| crystal | symmetry | case | method | E$_{sol}$ relative to the pure solute element [eV] |
|---|---|---|---|---|
| Sn | No. 227 | In in dilute solid solution | ML-r2SCAN meta-GGA | 0.20 |
| Al | Fm-3m | dilute Si solute | ML-r2SCAN meta-GGA | 0.66 |
| Ir | No. 225 | Ga in dilute solid solution | ML-r2SCAN meta-GGA | -0.46 |
| alpha-Ta | - | Sn in dilute solid solution | ML-r2SCAN meta-GGA | -0.36 |
| V | No. 229 | Ba in dilute solid solution | ML-r2SCAN meta-GGA | 5.44 |
| Re | No. 194 | In in dilute solid solution | ML-r2SCAN meta-GGA | 1.60 |
| body-centered cubic Nb | - | Ti in dilute solid solution | ML-r2SCAN meta-GGA | 0.20 |
| C | No. 194 | Sn in dilute solid solution | ML-r²SCAN+rVV10 | 7.28 |
| Ag | No. 225 | Cu in dilute solid solution | ML-r2SCAN meta-GGA | 0.42 |